{"formula": "tetragonal Sr4P2O", "sg": "I4/mmm, no. 139", "xc": "ML-HSE06", "electronic permittivity": 6.12}
{"formula": "NaCu3As2", "sg": "C2/m", "xc": "ML-r²SCAN+rVV10", "plasma frequency [eV]": 3.57}
{"formula": "Ga2AsSb (110) covered by RhSn2", "xc": "ML-r2SCAN", "interface energy [J/m²]": 0.66}
{"formula": "a-Co61Ta20Si8P11 (at.%)", "xc": "ML-r2SCAN", "remark": "a learned potential made the glass", "density [g/cm³]": 10.67}